ML-r²SCAN+rVV10 gives the AgMg(110)/zircon-structured ZrSiO₄(101) interface (remark: this method failed a lab check) a work of interfacial separation per unit area of 1.3 J/m^2. ML-r²SCAN+rVV10 gives the K(110)/rock salt-structured HfN(110) interface (remark: this method failed a lab check) a work of interfacial separation per unit area of 1.2 J/m^2. ML-r²SCAN+rVV10 gives Bi(0001) on Nb-ended Nb2AlC(0001) (211 MAX structure) (remark: this method failed a lab check) a work of interfacial separation per unit area of 1.9 J/m^2. ML-r²SCAN+rVV10 gives the Pt(111)/Ti-terminated 211 MAX-structured Ti₂SnC(0001) interface (remark: this method failed a lab check) a work of interfacial separation per unit area of 6.1 J/m^2.